Machine-learning estimates, not calculations

Task: estimate the surrogate hybrid DFT (HSE06) result for a Si atom occupying a Hf lattice site neighboring an I atom occupying an O lattice site (Si$_\text{Hf}$–I$_\text{O}$) in monoclinic HfO$_2$.
Answer: binding energy (energy released on pairing) for neutral defects 2.34 eV

Q: What does estimated hybrid DFT (HSE06) give for a Ga atom occupying a C lattice site neighboring a F atom occupying a C lattice site (Ga$_\text{C}$–F$_\text{C}$) in 4H-SiC?
A: The binding energy (energy released on pairing) for F$_\text{C}^{+1}$ + Ga$_\text{C}^{-1}$ -> (F$_\text{C}$-Ga$_\text{C}$)$^{0}$ is 1.6 eV.

Task: estimate the surrogate DFT (r2SCAN) result for interstitial Au (Au$_\text{i}$) diffusion in zinc-blende AlAs (charge state -1).
Answer: migration barrier 0.76 eV

Q: What does ML-DFT (r2SCAN) give for interstitial Fe (Fe$_\text{i}$) diffusion in θ-Al$_2$O$_3$ (charge state +2)?
A: The migration barrier is 0.57 eV.

Q: What does estimated hybrid DFT (HSE06) give for a N interstitial neighboring a Be atom occupying a Ga lattice site (N$_\text{i}$–Be$_\text{Ga}$) in wurtzite GaN (remark: shallow levels aren't counted)?
A: The (0/+1) thermodynamic transition level above the valence band edge is 1.03 eV.

Q: What does ML-predicted hybrid DFT (HSE06) give for Fe on Al's site next to Sc on Al's site in wurtzite AlN in P63mc?
A: The binding energy (energy released on pairing) for neutral defects is 0.05 eV.

Q: What does ML-hybrid DFT (HSE06) give for Cu at an interstitial site neighboring Bi at a substitutional site (Cu$_\text{i}$–Bi$_\text{Si}$) in Si-I?
A: The binding energy (energy released on pairing) for neutral defects is 0.31 eV.

Q: What does ML-estimated hybrid DFT (HSE06) give for N at an interstitial site neighboring a P atom occupying an O lattice site (N$_\text{i}$–P$_\text{O}$) in ordered Hf$_{0.5}$Zr$_{0.5}$O$_2$ in Pc, #7 (alloy in an ordered configuration) (remark: shallow levels aren't counted)?
A: The (0/+2) thermodynamic transition level above the valence band edge is 2.99 eV.